Surrogate-model predictions

With surrogate r²SCAN+rVV10, we obtain for a Li(111)/KLaS2(10-14) junction (remark: this method failed a lab check: work of separation) an interfacial work of separation of 0.62 J m-2.

With surrogate r²SCAN+rVV10, we obtain for an YAg(111)/SrS(100) junction (remark: this method failed a lab check: work of separation) an interfacial work of separation of 1.02 J m-2.

With surrogate r²SCAN+rVV10, we obtain for an InSb(110)/HfS3(001) junction an interfacial work of separation of 0.22 J m-2.

Calculations on Ti(0001)/LiTaO3(10−10) (lithium niobate type) with surrogate r²SCAN+rVV10 (remark: this method failed a lab check: a work of adhesion's change between two substrates) yield an interfacial work of separation of 2.76 J m-2.